Learned estimates of DFT results for real and hypothetical materials (not first-principles results).

formula, space group, method, coefficient of direct absorption for 589 nm light [per μm]
CsKIrF6, P312, ML-r²SCAN shifted to the HSE06 gap, 0.1
C15H15F3N4O2, P-1, ML-r²SCAN+rVV10 shifted to the HSE06 gap, 0.0
monoclinic Ca3La2Ag3VF18, Pm, ML-r²SCAN shifted to the HSE06 gap, 0.0
Hg11H12Cl2N2OS2, P-1, ML-r²SCAN+rVV10 shifted to the HSE06 gap, 1.1
tetragonal K3RbMg16As9P3, P4/mmm, ML-r²SCAN+rVV10 shifted to the HSE06 gap, 0.3
tetragonal Ba2AtBrF2, P4mm, ML-r²SCAN+rVV10 shifted to the HSE06 gap, 0.0
rhombohedral K2AgAl3F12, R-3m, ML-r²SCAN shifted to the HSE06 gap, 0.0
monoclinic AgGaS4O14, P2_1/c, ML-r²SCAN shifted to the HSE06 gap, 0.0
cubic strontium monoaluminate (SrAl2O4), Fd-3m, ML-r²SCAN shifted to the HSE06 gap, 0.0
orthorhombic Rb4Na2Si3Hg3O12, Ibam, ML-r²SCAN shifted to the HSE06 gap, 0.0
CsPbVCl6, P42, ML-r²SCAN+U+rVV10 shifted to the HSE06 gap, 0.0
orthorhombic C19H19FeSb, Pmc2_1, ML-r²SCAN+rVV10 shifted to the HSE06 gap, 0.0
Fe6O5Sc7, C2, ML-r²SCAN+U shifted to the HSE06 gap, 33.0
tetragonal LaBi2O4Cl, P4/mmm, ML-r²SCAN shifted to the HSE06 gap, 0.0
rhombohedral Cu3TeS3Br, R3m, ML-r²SCAN shifted to the HSE06 gap, 6.1
monoclinic cadmium niobate (Cd2Nb2O7), C2, ML-r²SCAN shifted to the HSE06 gap, 0.0